{"compound": "Fm-3m KBr(100) on Fd-3m Ge(111)", "method": "ML-r2SCAN+rVV10 with HSE06 band edges", "ΔEv (KBr relative to Ge) [eV]": -3.25}
{"compound": "Ca4As2O (101)/Cu3VS4 (110)", "method": "ML-r2SCAN+rVV10 with HSE06 band edges", "ΔEv (Ca4As2O relative to Cu3VS4) [eV]": 1.10}